Learned estimates of DFT results for materials that may not exist (not first-principles results)

Q: What does ML-r2SCAN+rVV10 give for 41.4Nb₂O₅–31Al₂O₃–27.6HfO₂ glass (mol%) (remark: a learned potential made the glass)?
A: The Young's modulus is 105 GPa.